Machine-learning estimates, not calculations

| crystal | method | remark | ideal work of separation [J m⁻²] |
|---|---|---|---|
| Au(001) on HfO2(001) (tetragonal zirconia structure) | surrogate r²SCAN+rVV10 | this method failed a lab check: a work of adhesion's change between two substrates | 0.7 |
| P21/c Co2Al9(101) on Cmce CoGe2(110) | surrogate r²SCAN+rVV10 | - | 3.5 |
| Sn-terminated orthorhombic perovskite-structured CaSnO$_3$ (010) with a W (110) overlayer | surrogate r²SCAN+rVV10 | this method failed a lab check: a work of adhesion's change between two substrates | 3.2 |
| P63/m Nb3S4(10-10) on R-3 NiTiO3(10-11) | surrogate r²SCAN+rVV10 | this method failed a lab check: work of separation | 1.3 |
| BaCu$_2$O$_2$ (001) [I4$_1$/amd] deposited on LaYO$_3$ (100) [Pnma] | surrogate r²SCAN+rVV10 | - | 1.1 |
| Ti$_8$C$_5$ (01-12) [R-3m] deposited on Na (110) [Im-3m] | surrogate r²SCAN+rVV10 | - | 0.9 |
| Sb$_2$Te (0001) [P-3m1] deposited on Si (111) [Fd-3m] | surrogate r²SCAN+rVV10 | this method failed a lab check: work of separation | 1.2 |
| β-NaFeO2-structured LiGaO$_2$ (010) with an Al$_3$Sc (111) overlayer | surrogate r²SCAN+rVV10 | this method failed a lab check: a work of adhesion's change between two substrates | 1.8 |
| LuIr$_2$ (110) [Fd-3m] deposited on Ru$_2$Si (100) [Pnma] | surrogate r²SCAN+rVV10 | - | 5.1 |
| YPtSb (100) [F-43m] deposited on CaHI (001) [P4/nmm] | surrogate r²SCAN+rVV10 | - | 0.4 |
| YPd$_3$ (110) [Pm-3m] deposited on Li (110) [Im-3m] | surrogate r²SCAN+rVV10 | - | 2.6 |
| Fd-3m LiGa(111) on P3121 BaZnO2(0001) | surrogate r²SCAN+rVV10 | this method failed a lab check: work of separation | 1 |
| HgIn (10-14) [R-3m] deposited on Nb$_2$GaC (0001) [P6$_3$/mmc] | surrogate r²SCAN+rVV10 | - | 2.9 |
| film of rhombohedral LiCoO₂(0001) on orthorhombic Sr₂Ge(010) | surrogate r²SCAN+rVV10 | - | 1.1 |
| wurtzite-structured ZnO (10−10) with a Zr (0001) overlayer | surrogate r²SCAN+rVV10 | this method failed a lab check: a work of adhesion's change between two substrates | 2.8 |
| YSi$_2$ (101) [I4$_1$/amd] deposited on TbMg (100) [Pm-3m] | surrogate r²SCAN+rVV10 | - | 2.6 |
| LaGa$_2$ (10-12) [P6/mmm] deposited on GeTe (100) [Fm-3m] | surrogate r²SCAN+rVV10 | this method failed a lab check: work of separation | 1.7 |
| NiSi (001) [Pnma] deposited on In (110) [I4/mmm] | surrogate r²SCAN+rVV10 | - | 1.8 |
| LuMg (100) [Pm-3m] deposited on Ir$_3$Si$_4$ (100) [Pnma] | surrogate r²SCAN+rVV10 | - | 4.2 |
| Hf$_2$S (0001) [P6$_3$/mmc] deposited on FeAs$_2$ (010) [Pnnm] | surrogate r²SCAN+rVV10 | this method failed a lab check: work of separation | 3.3 |
| Ru$_4$Si$_3$ (001) [Pnma] deposited on NbGa$_3$ (112) [I4/mmm] | surrogate r²SCAN+rVV10 | - | 3.3 |
| I4/mmm WSi2(110) on P63/mmc Cd(10-11) | surrogate r²SCAN+rVV10 | - | 2 |
| P63mc MoN(10-10) on R-3m PtCoO2(0001) | surrogate r²SCAN+rVV10 | - | 5.3 |
| Ti$_2$AlC (0001) [P6$_3$/mmc] deposited on ZrTe (10-10) [P-6m2] | surrogate r²SCAN+rVV10 | - | 2.7 |
| Im-3m Nb(100) on P4/nmm PrOCl(001) | surrogate r²SCAN+rVV10 | this method failed a lab check: work of separation | 0.8 |
| Cr (100) [Im-3m] deposited on YPt$_2$ (111) [Fd-3m] | surrogate r²SCAN+rVV10 | - | 3.5 |
| In (001) [I4/mmm] deposited on Cr$_2$AlC (0001) [P6$_3$/mmc] | surrogate r²SCAN+rVV10 | - | 3 |
| Fm-3m NiSi2(111) on I4/mmm BaO2(001) | surrogate r²SCAN+rVV10 | this method failed a lab check: work of separation | 2.2 |
| B-type pentoxide-structured Nb$_2$O$_5$ (111) with an Y (0001) overlayer | surrogate r²SCAN+rVV10 | this method failed a lab check: a work of adhesion's change between two substrates | 3.8 |
| I4/mcm Ta5Si3(110) on P41212 TeO2(110) | surrogate r²SCAN+rVV10 | this method failed a lab check: work of separation | 3.6 |
| HoMg (110) [Pm-3m] deposited on PtCoO$_2$ (0001) [R-3m] | surrogate r²SCAN+rVV10 | - | 5.8 |
| cubic perovskite-structured KTaO$_3$ (110) with a CuAu (101) overlayer | surrogate r²SCAN+rVV10 | this method failed a lab check: a work of adhesion's change between two substrates | 0.7 |